Estimates, from a fitted model

# ML-estimated bulk modulus K [GPa]; ML-estimated enthalpy of formation [eV/atom]
CDy2Fe2Ge2: 123, -0.62
CdDy$_2$Ge: 71, -0.70
Rb2TiF6: 24.2, -3.44
IrAg$_3$MnNa$_3$O$_7$: 83, -1.18
Ni$_{0.99}$Pt$_{0.01}$ (Fm$\bar{3}$m): 189, -0.02
Fe$_2$S: 115, -0.32
Al$_2$Ge$_2$PbO$_8$: 73, -2.42
GeNi$_7$ (I4/mmm): 191, -0.15
AlRbTe$_2$: 16.4, -0.97
YGd$_3$Pr$_3$: 34.0, -0.08
SrB$_2$Se$_4$: 33.7, -0.82
HgCS3: 20.1, -0.03
GaCd: 55, -0.01
Bi$_2$Zn$_2$Sr: 44.5, -0.43
ZrSiCo$_2$: 186, -0.67
Zr$_2$Tb$_2$Te$_7$: 41.7, -1.28